# Machine-learning estimates

We ran ML-r2SCAN meta-GGA on non-crystalline Se₀.₅Sb₀.₂₅S₀.₁₆In₀.₀₉ (remark: a learned potential made the glass) and found that its static relative permittivity is 24.

We ran ML-r2SCAN meta-GGA on amorphous N50Si34Al16 oxide (remark: a learned potential made the glass) and found that its static relative permittivity is 5.4.

We ran ML-r2SCAN meta-GGA on amorphous hafnium oxynitride (N/(N+O) = 0.34) (remark: a learned potential made the glass) and found that its static relative permittivity is 24.

When non-crystalline Zr₀.₈₁Bi₀.₁₉Ox is calculated with ML-r2SCAN meta-GGA (remark: a learned potential made the glass), the static relative permittivity is 25.

We ran ML-r2SCAN meta-GGA on amorphous Si65P20K15 oxide (remark: a learned potential made the glass) and found that its static relative permittivity is 4.7.

When amorphous Ba39Al38Si23 oxynitride with 37% N is calculated with ML-r2SCAN meta-GGA (remark: a learned potential made the glass), the static relative permittivity is 12.

We ran ML-r2SCAN meta-GGA on amorphous La56Zr44 oxide (remark: a learned potential made the glass) and found that its static relative permittivity is 25.

When non-crystalline La₀.₆In₀.₂₄Zn₀.₁₆Ox is calculated with ML-r2SCAN meta-GGA (remark: a learned potential made the glass), the static relative permittivity is 22.

When amorphous Ta41N31H28 at 2.492 g/cm³ is calculated with ML-r2SCAN meta-GGA (remark: a learned potential made the glass), the static relative permittivity is 16.

We ran ML-r2SCAN meta-GGA on amorphous Sr91Mg9 oxide (remark: a learned potential made the glass) and found that its static relative permittivity is 14.

When non-crystalline Ge₀.₅₃Te₀.₃Se₀.₁₇ is calculated with ML-r2SCAN meta-GGA (remark: a learned potential made the glass), the static relative permittivity is 28.

We ran ML-r2SCAN meta-GGA on non-crystalline Se₀.₆₁Sb₀.₂₅Mg₀.₁Y₀.₀₄ (remark: a learned potential made the glass) and found that its static relative permittivity is 23.